Neural-network predictions:

When cubic TiMnFeBe (F-43m, #216) is calculated with ML-r2SCAN meta-GGA, the Drude plasma energy ħΩ_p is 3.99 eV.
When amorphous magnesium titanium silicon potassium oxide (Mg0.44Ti0.34Si0.13K0.09O1.425) is calculated with ML-r2SCAN+rVV10 (remark: a learned potential made the glass), the Young's modulus is 98 GPa.
When the In0.5Ga0.5As0.875Sb0.125–Al0.4375Ga0.5625As0.5Sb0.5 heterointerface grown on InP(001) is calculated with ML-HSE06+SOC (remark: this method failed a lab check), the valence band offset (In0.5Ga0.5As0.875Sb0.125 relative to Al0.4375Ga0.5625As0.5Sb0.5) is -0.02 eV.
When tetragonal Bi2OS2 (P4/nmm, #129) is calculated with ML-r2SCAN+rVV10, the lattice contribution to the thermal conductivity at 300 K (directional average, single isotope per element, r2SCAN + BTE) is 2.63 W m⁻¹ K⁻¹.
We ran ML-r2SCAN with hybrid band edges on the Al0.5Zr0.5O1.07N0.46/SiGe interface (remark: a learned potential made the glass; this method failed a lab check) and found that its ΔE_c (barrier for electrons) is 1.28 eV.
When a neutral Cd vacancy in trigonal CsY2CuCd2Se2 (P3m1, #156) (Cd-rich conditions) is calculated with ML-r2SCAN+rVV10, the ΔE_f is 0.69 eV.
We ran ML-r2SCAN+rVV10 with HSE06 band edges on Sn(100) on CaF2(110) (fluorite structure) and found that its n-type SBH is 4.35 eV.
When the InAs(100)–Ti3Cu4 interface is calculated with ML-r2SCAN meta-GGA, the interfacial energy is -0.28 J/m2.
We ran ML-r2SCAN meta-GGA on V13O14 (P-1) and found that its bulk modulus B_0 is 182 GPa.
We ran ML-r2SCAN meta-GGA on Na2LiInGa4Si2 (I4/mmm) and found that its estimated E_g is 0.00 eV.
When tetragonal CsSrAs (P4/nmm, #129) is calculated with ML-r2SCAN+rVV10, the effective mass (holes) is 1.72 mₑ.
When a-HfLaScON (20.8 at.% Hf, 12.1 at.% La, 4.9 at.% Sc, 52.2 at.% O and 9.9 at.% N) is calculated with ML-r2SCAN meta-GGA (remark: a learned potential made the glass), the static dielectric constant ε_0 is 22.6.